Surrogate-model predictions

ML-r2SCAN+rVV10 run on NaCl-type NdSb (100) on top of trigonal MgCl₂ (0001) (remark: this method failed a lab check: work of separation) finished: work of interfacial separation = 0.15 J/m2
ML-r2SCAN+rVV10 run on cubic LaPt₂ (100) on top of rhombohedral CdCN₂ (011̄2) (remark: this method failed a lab check: work of separation) finished: work of interfacial separation = 1.45 J/m2
ML-r2SCAN+rVV10 run on tetragonal Sn (101) on top of hexagonal Ru (101̄1) finished: work of interfacial separation = 3.56 J/m2
ML-r2SCAN+rVV10 run on cubic YPt₃ (100) on top of tetragonal Hf₂Si (211) finished: work of interfacial separation = 5.03 J/m2
ML-r2SCAN+rVV10 run on interface between La (001) and C-terminated Ti₃AlC (111) (remark: this method has passed no lab check, and failed one on pairs that react) finished: work of separation (WoS) = 3.04 J/m2
ML-r2SCAN+rVV10 run on bcc Li (110) on top of hexagonal BN (0001) (remark: this method failed a lab check: work of separation) finished: work of interfacial separation = 0.19 J/m2
ML-r2SCAN+rVV10 run on rhombohedral Zr₃O (101̄1) on top of monoclinic Pd₇Se₂ (001) finished: work of interfacial separation = 4.28 J/m2
ML-r2SCAN+rVV10 run on monoclinic CuAl (112̄) on top of tetragonal WSi₂ (101) finished: work of interfacial separation = 2.9 J/m2
ML-r2SCAN+rVV10 run on cubic YPd₃ (100) on top of trirutile MgSb₂O₆ (100) (remark: this method failed a lab check: work of separation) finished: work of interfacial separation = 2.71 J/m2
ML-r2SCAN+rVV10 run on Cmcm NbB(001) on I4/mmm WSi2(101) finished: work of interfacial separation = 5.52 J/m2
ML-r2SCAN+rVV10 run on interface between Rh (001) and NaTaO₃ (120) (remark: this method failed a lab check: a work of adhesion's change between two substrates) finished: work of separation (WoS) = 1.3 J/m2
ML-r2SCAN+rVV10 run on rock-salt NiO (100) on top of matlockite-type PbBrF (001) finished: work of interfacial separation = 0.48 J/m2
ML-r2SCAN+rVV10 run on Cmcm LaRh(001) on Im-3m Fe(111) finished: work of interfacial separation = 2.83 J/m2
ML-r2SCAN+rVV10 run on tetragonal Nb₅Ge₃ (110) on top of SiO₂ (001) (P4₁2₁2) (remark: this method failed a lab check: work of separation) finished: work of interfacial separation = 2.5 J/m2
ML-r2SCAN+rVV10 run on trigonal TiTe₂ (0001) on top of MAX-phase Zr₂InN (101̄0) finished: work of interfacial separation = 1.05 J/m2
ML-r2SCAN+rVV10 run on C49 ZrSi₂ (010) on top of α-Ta (110) finished: work of interfacial separation = 4.96 J/m2